Properties predicted by machine learning for known or invented materials

Calculations on the (105) surface of Co2RhZn2 (I4/mmm) with ML-r2SCAN yield a surface formation energy of 1.76 J/m².

Calculations on the (1 0 0) facet of tetragonal As3 Hf1 O16 Sc3 Ti1 (P-4m2, No. 115) with ML-r2SCAN yield a surface formation energy of 0.80 J/m².

With ML-r2SCAN, we obtain for the (100) surface of SrZn3PIO2 (P41) a surface formation energy of 0.59 J/m².

Calculations on the (1 1 0) facet of tetragonal Ac1 La1 O6 Rh2 (P4/mmm, No. 123) with ML-r2SCAN yield a surface formation energy of 1.50 J/m².

With ML-r2SCAN, we obtain for the (11-20) surface of Cu4Sn4As4SeS3 (R3m) a surface formation energy of 0.50 J/m².

Calculations on the (1 0 0) facet of orthorhombic Ce3 N1 S3 (Pnma, No. 62) with ML-r2SCAN yield a surface formation energy of 0.62 J/m².

Calculations on the (0 1 0) facet of orthorhombic Sr3 Ti7 (Cmmm, No. 65) with ML-r2SCAN yield a surface formation energy of 0.38 J/m².

With ML-r2SCAN, we obtain for the (001) surface of TaRh4In5 (P4/mmm) a surface formation energy of 1.31 J/m².

Calculations on the (132) surface of LaGdC4 (Cmmm) with ML-r2SCAN+rVV10 yield a surface formation energy of 0.90 J/m².

With ML-r2SCAN+rVV10, we obtain for the (02-21) facet of trigonal Pd3 Te4 (P-3m1, No. 164) a surface formation energy of 0.60 J/m².

With ML-r2SCAN+rVV10, we obtain for the (11-26) surface of Si2O3 (R-3c) a surface formation energy of 1.57 J/m².

With ML-r2SCAN, we obtain for the (101) surface of Ca4Ta2CuTe12Au (Pm) a surface formation energy of 0.20 J/m².

Calculations on the (11-20) facet of rhombohedral Ca2 Pd6 Y7 (R3, No. 146) with ML-r2SCAN yield a surface formation energy of 1.00 J/m².

With ML-r2SCAN+rVV10, we obtain for the (1 1 0) facet of orthorhombic Ba3 Cr4 Zn4 (Immm, No. 71) a surface formation energy of 0.79 J/m².

With ML-r2SCAN+rVV10, we obtain for the (001) surface of Rb2Sn2S3 (P21/c) a surface formation energy of 0.28 J/m².

With ML-r2SCAN, we obtain for the (1 1 0) facet of cubic Bi1 Hf1 Ir1 (F-43m, No. 216) a surface formation energy of 1.54 J/m².

Calculations on the (103) surface of Ta6RhPt5 (Immm) with ML-r2SCAN yield a surface formation energy of 2.67 J/m².

With ML-r2SCAN, we obtain for the (2 2 1) facet of cubic Fe3 Ni1 (Pm-3m, No. 221) a surface formation energy of 2.47 J/m².

Calculations on the (11-20) facet of rhombohedral Al2 Sb1 Se1 (R3m, No. 160) with ML-r2SCAN+rVV10 yield a surface formation energy of 0.55 J/m².

Calculations on the (21-31) facet of hexagonal Al2 Mg6 Pt1 (P-62m, No. 189) with ML-r2SCAN yield a surface formation energy of 0.92 J/m².

Calculations on the (12-30) surface of BaScPt2Ga2 (P-6) with ML-r2SCAN yield a surface formation energy of 0.96 J/m².

With ML-r2SCAN+rVV10, we obtain for the (0001) surface of AlInGa2As4 (P-3m1) a surface formation energy of 0.76 J/m².

With ML-r2SCAN, we obtain for the (100) surface of LaB3Hf2Ta2N10 (Pm) a surface formation energy of 1.39 J/m².

With ML-r2SCAN, we obtain for the (1 0 0) facet of cubic Ag1 Li3 O12 V4 (Im-3, No. 204) a surface formation energy of 0.69 J/m².